A fitted model's guesses (not calculations):

CuAlO$_{2}$(10$\bar{1}$0) (P6$_{3}$/mmc) on a SnO$_{2}$(100) (P4$_{2}$/mnm) substrate | ML-r2SCAN+rVV10 with HSE06 band edges | valence offset (film less substrate) 2.3 eV
Ni$_{2}$Ga$_{3}$/ZnTe(001) interface | ML-r2SCAN | interface energy 1.1 J/m²
amorphous Ni51Hf49 oxide | ML-r2SCAN (remark: a learned potential made the glass) | static dielectric constant 17
amorphous BaAlO$_{x}$ (Ba:Al = 84:16) | ML-r2SCAN+rVV10 (remark: a learned potential made the glass) | density 5.3 g/cm³
cubic MgCu$_{4}$Zn (F$\bar{4}$3m) | ML-r2SCAN | bulk modulus 119 GPa
monoclinic CaZn$_{3}$O$_{4}$ (Cm), Li$_{Zn}$ center | ML-r2SCAN with HSE06 band edges (remark: further charges may be stable) | transition level above valence band (0/-1) 0.9 eV
Cmcm ZrSi(001) on I-42d AgGaSe2(110) | ML-r2SCAN+rVV10 (remark: this method failed a lab check) | work of separation 1.4 J/m²
monoclinic PbHf$_{2}$O$_{6}$ (10$\bar{1}$) surface (C2/m) | ML-r2SCAN+rVV10 | ionization potential 7.1 eV
Pt3In8Ga (P422), (112) surface | ML-PBEsol | surface energy 0.8 J/m2
CuAu(101) deposited on HfO$_{2}$(210) (polar orthorhombic hafnia structure) | ML-r2SCAN+rVV10 with HSE06 band edges | electron barrier 3.0 eV
Zr3TiO (Pm-3m), (111) surface | ML-r2SCAN | surface energy 1.8 J/m2
cubic Al (Fm$\bar{3}$m), migration of the aluminum vacancy, path: the easiest | ML-r2SCAN on a learned potential's paths | migration barrier 0.7 eV